Task: estimate the ML-DFT (r2SCAN) result for Zr11TiSn6 in Amm2, No. 38.
Answer: estimated bandgap 0.00 eV

Q: What does ML-r2SCAN+rVV10 give for Ba9Sr3Te8Se3S in P212121?
A: The estimated bandgap is 2.08 eV.

Task: estimate the ML-DFT (r2SCAN) result for Sr5Sc2Ti6O20 in P4/mmm, No. 123.
Answer: estimated bandgap 2.17 eV

Task: estimate the ML-r2SCANh result for Gd3Al3CrHgS11 in C222, No. 21.
Answer: estimated bandgap 1.45 eV

Task: estimate the ML-r2SCAN+U+rVV10 result for Cs5Ca7CoBr25 in P-1, No. 2.
Answer: estimated bandgap 0.31 eV

Q: What does ML-r2SCAN+rVV10 give for Rb2CeCl8 in C2/m?
A: The estimated bandgap is 1.56 eV.

Task: estimate the ML-r2SCAN+rVV10 result for C10H20N2O2 in P-1, No. 2.
Answer: estimated bandgap 5.09 eV

Q: What does ML-r2SCAN+U give for MnWO4 in I4_1/amd, No. 141?
A: The estimated bandgap is 3.25 eV.